{"formula": "Ca3RuCu2", "sg": "P2_1/m", "xc": "ML-DFT (r2SCAN)", "reflectance at a wavelength of 450 nm [%]": 51}
{"formula": "SrZr5N6", "sg": "C2/m", "xc": "ML-DFT (r2SCAN)", "reflectance at a wavelength of 450 nm [%]": 21}